Values estimated by a neural network for known or invented materials (not calculations).

We ran ML-r2SCAN+rVV10 on dilute-limit Nb incorporation in hexagonal C in P63/mmc, no. 194 and found that its enthalpy of dissolution of the solute from its elemental form is 4.83 eV.